Output of a DFT surrogate for known or invented materials:

trigonal Eu4Li2MoN7Sn4 [P31m, #157] was studied in ML-r2SCAN meta-GGA, where its product of resistivity and electron mean free path along the most favourable axis equals 60.3 ×10⁻¹⁶ Ω m².